Properties predicted by machine learning for real and hypothetical materials:

- SiO2/HfO2 (amorphous, oxide dipole layer with Nd/Nb = 75/25): ML-r2SCAN (remark: a learned potential made the glass; this method failed a lab check; the HfO2 is largely crystalline) threshold shift -0.431 V